# Output of a DFT surrogate for possibly hypothetical materials (not calculations)

With ML-DFT-r2SCAN, we obtain for the ZrO$_{2}$–Cu$_{3}$Tc interface, with 7 O/nm² at the interface (remark: a learned potential made the glass) an unrelaxed interfacial separation energy per unit area of 2.73 J/m2. With ML-DFT-r2SCAN, we obtain for the HfSiO$_{4}$–Pb$_{3}$Ta interface (remark: a learned potential made the glass) an unrelaxed interfacial separation energy per unit area of 0.18 J/m2. With ML-DFT-r2SCAN, we obtain for the ZrO$_{2}$–crystalline W$_{3}$Pt interface, with 2 O/nm² at the interface (remark: a learned potential made the glass) an unrelaxed interfacial separation energy per unit area of 3.39 J/m2. With ML-DFT-r2SCAN, we obtain for Lu3Sn on amorphous ZrO2 (remark: a learned potential made the glass) an unrelaxed interfacial separation energy per unit area of 4.10 J/m2.